Estimates, from a fitted model

For each compound: ML-estimated minimum direct gap [electron volts]; ML-estimated bulk modulus B [GPa]; ML-estimated band-gap energy [eV]; ML-estimated Debye temperature θ_D [K]
PdLaF₅ | 3.85 64 3.17 290
MoLaN₃ | 1.91 160 1.08 430
K₂Se₂ (potassium diselenide) | 2.24 18 1.70 190
Mo₃Li₂Sr₅O₁₅ | 3.22 100 2.83 400
GeO0.9Te0.1 | 2.23 42 2.00 290
Y₃NO₃ | 3.05 140 3.19 490
Au0.06Ge0.855Si0.045Tl0.04 | 0.83 70 0.62 260
CdKAsS₄ | 3.10 21 2.64 200
Cs₂AgBiCl₀.₉₉I₅.₀₁ [No. 225] | 2.14 20 2.01 120
CdFe1.8Co0.2Se4 [I-42m] | 0.83 39 0.57 200
NaMnSe4 | 1.39 27 1.52 190
GaHgAsPbS₂ | 1.48 37 1.31 170
Ca2GeS4 | 3.75 44 2.96 310
In₀.₆Al₀.₄As | 1.52 67 1.32 280
Ga₂MgS₂O₂ [No. 166] | 4.01 80 3.73 400
BaCs₃Cu₃F₁₃Mg | 3.93 34 3.35 260
Sr0.97Cd0.03TmCuS3 | 2.71 64 2.52 290
EuNaSe₂ | 1.39 41 1.42 210
MnGd₃I₁₁ | 2.75 17 3.32 120
Na4GeS4 | 3.68 27 3.31 280
Al₂MgSe₂S₂ | 3.69 50 3.66 320
Yb₂Tb₂S₃O₁₅ | 3.14 100 3.87 400
AlTlCa₃S₄Se | 3.18 41 2.77 260
EuSe₃ | 0.91 39 0.83 190